- P42/mnm MgSb2O6(100) on F-43m GaSb(110): ML-r2SCAN+rVV10 with HSE06 band edges VBM of MgSb<sub>2</sub>O<sub>6</sub> relative to GaSb -3.36 eV
- Ba4As2O(001) (I4/mmm) on LiCoO2(10-14) (R-3m): ML-r2SCAN+rVV10 with HSE06 band edges VBM of Ba<sub>4</sub>As<sub>2</sub>O relative to LiCoO<sub>2</sub> 1.94 eV
- P4/nmm LaCuOSe(100) on P63/mmc MoS2(0001): ML-r2SCAN+rVV10 with HSE06 band edges VBM of LaCuOSe relative to MoS<sub>2</sub> 0.77 eV
- film of MgRh<sub>2</sub>O<sub>4</sub>(110) on NaTmS<sub>2</sub>(10-14): ML-r2SCAN+rVV10 with HSE06 band edges (remark: 4f levels left out) VBM of MgRh<sub>2</sub>O<sub>4</sub> relative to NaTmS<sub>2</sub> -0.13 eV
- film of Ba<sub>2</sub>TiSi<sub>2</sub>O<sub>8</sub>(100) on Cu<sub>2</sub>O(110): ML-r2SCAN+rVV10 with HSE06 band edges VBM of Ba<sub>2</sub>TiSi<sub>2</sub>O<sub>8</sub> relative to Cu<sub>2</sub>O -3.44 eV
- Pnma BaCl2(100) on P-3m1 Nd2O2Se(01-11): ML-r2SCAN+rVV10 with HSE06 band edges (remark: 4f levels left out) VBM of BaCl<sub>2</sub> relative to Nd<sub>2</sub>O<sub>2</sub>Se -2.70 eV
- film of CrN(100) on Ge(111), coincidence cell 3: ML-r2SCAN+rVV10 with HSE06 band edges VBM of CrN relative to Ge -1.04 eV
- film of NaLuS<sub>2</sub>(10-14) on hexagonal ZnS(0001)A [4H polytype]: ML-r2SCAN+rVV10 with HSE06 band edges VBM of NaLuS<sub>2</sub> relative to ZnS 0.20 eV
- film of Ca<sub>4</sub>Bi<sub>2</sub>O(001) on GaAs(100): ML-r2SCAN+rVV10 with HSE06 band edges VBM of Ca<sub>4</sub>Bi<sub>2</sub>O relative to GaAs 0.48 eV
- Cm AlGa3N4(010) [wurtzite (11-20)] on Fm-3m KCl(100): ML-r2SCAN+rVV10 with HSE06 band edges VBM of AlGa<sub>3</sub>N<sub>4</sub> relative to KCl 2.40 eV
- Fm-3m CaF2(110) on R-3m SrZrN2(10-14): ML-r2SCAN+rVV10 with HSE06 band edges VBM of CaF<sub>2</sub> relative to SrZrN<sub>2</sub> -5.58 eV
- film of polar orthorhombic ZrO<sub>2</sub>(100) on hexagonal CdS(10-10): ML-r2SCAN+rVV10 with HSE06 band edges VBM of ZrO<sub>2</sub> relative to CdS -2.00 eV